Estimates, from a fitted model

For each compound: ML-estimated band gap [electron volts]; ML-estimated hardness [GPa]
Ge$_2$Mg$_3$N$_6$Sr$_2$ is 2.99, 9
BBr$_2$Mg$_2$O$_3$Rb is 6.60, 2.7
Hg$_2$I$_7$K$_3$ is 2.76, 0.41
Fm-3m KRb2BiCl6 is 3.25, 0.57
Al$_{0.65}$Ga$_{0.35}$As is 2.17, 6.0
CsInMnSe$_3$ is 2.11, 1.2
In2K2S6Si is 3.26, 1.8
Cd0.6Sr0.4F2 is 7.36, 1.6
KSc$_{0.9}$Cr$_{0.1}$Se$_2$O$_6$ is 3.80, 2.9
Cu$_3$S$_3$Sc is 1.14, 2.9
Na$_4$Fe$_{0.4}$Co$_{0.6}$AuO$_5$ is 1.52, 3.3
K2Cd(GeSe3)2 is 2.19, 1.5
Ag$_2$Se$_4$Si$_{0.8}$Ge$_{0.2}$Zn is 2.14, 2.2
Nd$_2$NiO$_6$Ti is 2.45, 9
RbCa2BBr2O3 is 6.41, 2.3
Si0.49Ge0.51O2 is 6.76, 9
EuSiHgS4 is 2.47, 2.0
P2$_1$ HoKS$_4$Si is 3.58, 2.5
Bi3.95Fe0.05O7 is 2.33, 3.6
P$\bar{3}$1m KSe$_2$Tl is 1.65, 0.77
Ag$_2$BaSe$_4$Si is 1.79, 1.7
Ba$_{0.62}$Sr$_{1.38}$Fe$_2$O$_5$ is 2.09, 6.1
Ba$_6$GaN$_5$ is 1.02, 3.3
H$_4$NaO$_5$P is 7.13, 1.4